Mg3Zn13SiAu6 in Imm2 was studied in ML-r2SCAN, quasi-harmonic to first order, where its αV/3 at room temperature (r2SCAN) equals 18.2 ppm/K.
Within ML-DFT (r2SCAN), C12H9BrO in P212121 is found to have an ε∞ (r2SCAN) of 3.06.
AlBCdLiNaTe5 in C2221 was studied in ML-HSE06, on the structure from B3LYP, where its high-frequency dielectric constant (HSE06) equals 6.18.
Within ML-r2SCAN+rVV10, O6SrTeTi in P-31c is found to have a predicted E_gap of 3.18 eV.
The (010) surface of Br2Fr6H3IO3 in Cc (from the bulk band edges) was studied in ML-r2SCAN+rVV10, where its VBM depth below vacuum equals 4.41 eV.
Within ML-HSE06 + spin-orbit coupling, In0.25Al0.1875Ga0.5625As/In0.5Ga0.5As0.875Sb0.125 grown on GaSb(001) (remark: this method failed a lab check) is found to have a hole barrier from the first layer into the second layer of -0.07 eV.
Within ML-DFT (r2SCAN), AsBi3Mg6O18Sb2 in Cmc21 (remark: without LO-TO splitting) is found to have a highest phonon wavenumber at q = 0 (without LO–TO splitting) of 816 1/cm.
Within ML-r2SCAN+rVV10, bcc Nb (110)/cubic FeCo (110) (remark: this method failed a lab check) is found to have a work of interfacial separation of 4.84 J m⁻².
chalcopyrite MgGeP2 (001)/cubic BaF2 (111) was studied in ML-r2SCAN+rVV10 (remark: this method failed a lab check), where its work of interfacial separation equals 0.64 J m⁻².
Within ML-r2SCAN+rVV10, Cu4ISn2 in R-3m is found to have a formation energy of 0.02 eV per atom.
Within ML-DFT (r2SCAN), NaClO3 in R3m is found to have a me* of 1.37 m_0.
Within ML-DFT (r2SCAN), a-(Ta2O5)0.325(SiO2)0.464(MgO)0.212 (remark: a learned potential made the glass) is found to have a ΔE_form of -2.94 eV per atom.